Estimated by a model fitted to DFT

Mo at an In site paired with a Ta atom occupying an In site in bixbyite In2O3 (space group Ia-3) was studied in ML-estimated HSE06, where its binding energy (attraction positive) for Mo_In(+2) + Ta_In(+2) → Mo_In–Ta_In(+4) equals -1.23 eV.